These calculated values have been blurred a little, so none is exact

approximate hybrid DFT (HSE06) gives indium-site magnesium (Mg_In) in bixbyite indium oxide a trap level E_t − E_v (0/-) of 0.91 eV.
approximate hybrid DFT (HSE06) predicts that a defect pair of interstitial fluorine and calcium-site sodium (Fᵢ–Na_Ca) in cubic calcium fluoride (Fm3̄m) has a trap level E_t − E_v (-/2-) of 2.92 eV.
approximate hybrid DFT (HSE06) predicts that C on O's site next to interstitial H in HfO2 (Pca21) has a trap level E_t − E_v (+/-) of 3.4 eV.
approximate hybrid DFT (HSE06) predicts that N on S's site next to N on S's site in 2H-MoS2 (P63/mmc) (remark: N_S–N_S(-2) has its parts in two layers) has a trap level E_t − E_v (0/2-) of 0.88 eV.
approximate hybrid DFT (HSE06) predicts that a defect pair of aluminum-site carbon and aluminum-site carbon (C_Al–C_Al) in alpha-alumina (remark: C_Al–C_Al(-4) may not be converged; C_Al–C_Al(-6) may not be converged) has a trap level E_t − E_v (4-/6-) of 7.38 eV.
approximate hybrid DFT (HSE06) gives a defect pair of magnesium-site titanium and oxygen-site fluorine (Ti_Mg–F_O) in magnesium oxide (remark: at or just beyond a band edge in HSE06) a trap level E_t − E_v (0/-) of 6.77 eV.
approximate hybrid DFT (HSE06) predicts that C on Si's site next to a vacancy of Si in zinc-blende SiGe (F-43m) (an ordered alloy) (remark: C_Si–v_Si(0) can rearrange into a lower defect; C_Si–v_Si can rearrange into a lower defect) has a trap level E_t − E_v (+/0) of -0.01 eV.
approximate hybrid DFT (HSE06) gives a defect pair of zirconium-site silicon and zirconium-site gallium (Si_Zr–Ga_Zr) in monoclinic zirconia (P2₁/c) (remark: the host may rearrange around Ga_Zr–Si_Zr(+1); the host may rearrange around Ga_Zr–Si_Zr(+2)) a trap level E_t − E_v (2+/+) of 0.38 eV.
approximate hybrid DFT (HSE06) predicts that Sc on Si's site next to a vacancy of C in 4H-SiC (P63mc) has a trap level E_t − E_v (+/0) of 1.82 eV.
approximate hybrid DFT (HSE06) gives a defect pair of interstitial fluorine and a substitutional arsenic atom (Fᵢ–As_Si) in silicon a trap level E_t − E_v (2+/0) of 0.66 eV.
approximate hybrid DFT (HSE06) predicts that a defect pair of silicon-site phosphorus and silicon-site boron (P_Si–B_Si) in β-silicon nitride has a trap level E_t − E_v (+/0) of 0.49 eV.
approximate hybrid DFT (HSE06) gives a defect pair of interstitial hydrogen and phosphorus-site nitrogen (Hᵢ–N_P) in gallium phosphide a trap level E_t − E_v (0/-) of 1.79 eV.
approximate hybrid DFT (HSE06) gives a defect pair of silicon-site phosphorus and oxygen-site fluorine (P_Si–F_O) in zircon-type hafnium silicate a trap level E_t − E_v (2+/0) of 3.75 eV.
approximate hybrid DFT (HSE06) gives a defect pair of a missing oxygen atom and zirconium-site lanthanum (V_O–La_Zr) in monoclinic HZO (Pc) (alloy in an ordered configuration) a trap level E_t − E_v (2+/+) of -0.29 eV.
approximate hybrid DFT (HSE06) predicts that a defect pair of a missing aluminum atom and lanthanum-site strontium (V_Al–Sr_La) in rhombohedral lanthanum aluminate (remark: the host may rearrange around Sr_La–v_Al(+1); a lower state of Sr_La–v_Al(+1) may be missing; the host may rearrange around Sr_La–v_Al(0)) has a trap level E_t − E_v (+/0) of 0.43 eV.
approximate hybrid DFT (HSE06) predicts that a defect pair of antisite nitrogen on the oxygen sublattice and nitrogen-site carbon (N_O–C_N) in orthorhombic disilicon dinitride oxide (Cmc2₁) has a trap level E_t − E_v (0/-) of 2.57 eV.
approximate hybrid DFT (HSE06) predicts that a defect pair of gallium-site lithium and oxygen-site carbon (Li_Ga–C_O) in monoclinic gallium oxide (remark: C_O–Li_Ga(-1) has rearranged away from the named sites; C_O–Li_Ga(-2) has rearranged away from the named sites) has a trap level E_t − E_v (-/2-) of 3.57 eV.
approximate hybrid DFT (HSE06) gives a defect pair of interstitial hydrogen and boron-site silicon (Hᵢ–Si_B) in h-boron nitride (P6₃/mmc) a trap level E_t − E_v (2+/0) of 1.41 eV.
approximate hybrid DFT (HSE06) gives a defect pair of interstitial fluorine and the vacancy (Fᵢ–V_Ge) in germanium a trap level E_t − E_v (0/-) of 0.39 eV.
approximate hybrid DFT (HSE06) predicts that a defect pair of oxygen-site nitrogen and germanium-site aluminum (N_O–Al_Ge) in quartz-type germanium dioxide has a trap level E_t − E_v (-/2-) of 4.47 eV.
approximate hybrid DFT (HSE06) predicts that a defect pair of a substitutional oxygen atom and a substitutional oxygen atom (O_C–O_C) in cubic diamond (carbon) has a trap level E_t − E_v (-/2-) of 5 eV.
approximate hybrid DFT (HSE06) predicts that Nb on Ti's site next to a vacancy of Ti in rutile TiO2 (P42/mnm) (remark: sensitive to the host's soft mode; the host may rearrange around Nb_Ti–v_Ti(+1)) has a trap level E_t − E_v (+/3-) of 0.93 eV.
approximate hybrid DFT (HSE06) gives a defect pair of a missing oxygen atom and scandium-site magnesium (V_O–Mg_Sc) in C-type scandium oxide a trap level E_t − E_v (+/0) of 4.49 eV.
approximate hybrid DFT (HSE06) predicts that a defect pair of nitrogen-site oxygen and aluminum-site hafnium (O_N–Hf_Al) in aluminum nitride has a trap level E_t − E_v (0/-) of 5.15 eV.